ML-estimated band gap [Cs2SnI0.66Cl5.34] = 3.7 electron volts